A dilute solid solution of cobalt in Ti [P6_3/mmc, #194] was studied in ML-r²SCAN, where its solution energy referenced to the solute's elemental chemical potential equals 0.61 eV.